Machine-learning estimates, not calculations

When an interstitial Co atom as a nearest neighbour of the Ge monovacancy in germanium is calculated with surrogate HSE06 (remark: shallow levels aren't counted), the transition level above valence band (0/-1) is 0.12 eV.

We ran ML-estimated HSE06 on the 1NN complex of a vacant O site with the C_O substitutional defect in rutile GeO2 and found that its binding energy at E_F = mid-gap is 1.23 eV.

When Sc on Hf's site next to a vacancy of Zr in Hf0.5Zr0.5O2 in hafnia's polar orthorhombic form, with Hf and Zr in alternate (001) planes is calculated with ML-HSE06, the binding energy in the neutral charge state is 0.74 eV.

We ran estimated HSE06 on the Be interstitial in charge state +2 in zinc-blende ZnS and found that its migration enthalpy is 0.8 eV.

When He migration by the interstitial mechanism in ZrO2 [P42/nmc] (tetragonal, charge 0) is calculated with estimated r2SCAN, the activation energy for migration is 1.18 eV.

We ran ML-HSE06 on the Hf_Ga substitutional defect paired with the Fe interstitial at nearest-neighbour distance in beta-Ga2O3 (remark: shallow levels aren't counted) and found that its transition level above valence band (+2/+1) is 3.23 eV.

When Br substituting for N adjacent to the As_Si substitutional defect in β-Si3N4 is calculated with estimated HSE06, the fixed-charge binding energy for As_Si(-3) + Br_N(-1) → As_Si–Br_N(-4) is 1.63 eV.

We ran estimated r2SCAN on vacancy-mediated Fe diffusion in TiO2 [I41/amd] (anatase, on Ti's site, paired with a vacancy of Ti, charge 0) and found that its hopping barrier for long-range diffusion is 2.3 eV.

We ran ML-estimated r2SCAN on the +1 state of substitutional Li on the B sublattice diffusing with a B vacancy in BAs (zinc-blende) and found that its energy barrier for diffusion (excluding formation) is 3.23 eV.

When the Lu_Ti–V_Ti complex in TiSi2 [Fddd] (C54) is calculated with surrogate r2SCAN, the energy barrier for diffusion (excluding formation) is 4.21 eV.

When the first-neighbour pair formed by substitutional Sn on the Al site and the Mg_Al substitutional defect in θ-Al2O3 is calculated with ML-HSE06, the Fermi-level-dependent binding energy at the valence band's top is -0.03 eV.

When the B_Si–V_Si complex with charge +1 in silicon is calculated with ML-predicted HSE06, the migration barrier is 2.2 eV.

We ran estimated HSE06 on In in place of one Hf atom next to an extra, interstitial Fe atom in polar orthorhombic HfO2 (remark: shallow levels aren't counted) and found that its transition level for -1/-3 relative to the VBM is 5.48 eV.

We ran ML-estimated HSE06 on F occupying one Se site and the Co interstitial on neighbouring sites in zinc-blende ZnSe [F-43m] and found that its reaction energy gain for F_Se(+1) + Co_i(+1) → F_Se–Co_i(+2) is -0.05 eV.

We ran estimated HSE06 on substitutional Na on the Ca site paired with one S atom in place of a host F atom at nearest-neighbour distance in fluorite CaF2 and found that its neutral complex dissociation energy is 3.62 eV.

We ran ML-estimated HSE06 on B on Si's site next to Pd on C's site in 4H-SiC [P63mc] (remark: shallow levels aren't counted) and found that its E(0/-1) − E_VBM is 1.92 eV.